{"compound": "Rb3CuSi4", "space_group": "Pmmn", "method": "ML-DFT-r2SCAN", "SOC-corrected cohesive energy [eV per atom]": 3.19}
{"compound": "CaNbSc11", "space_group": "C2/m", "method": "ML-DFT-r2SCAN", "minimum principal-axis bare plasma energy ħω_p,min [eV]": 1.35}
{"compound": "Pd5SiB2", "space_group": "P-3m1", "method": "ML-DFT-r2SCAN", "interband ε_2 at 0.75 eV": 32.9}
{"compound": "Au2Ga3FeLa3", "space_group": "P-62m", "method": "ML-DFT-r2SCAN", "hyperbolic spectral bandwidth Δ(ħω) [eV]": 0.000}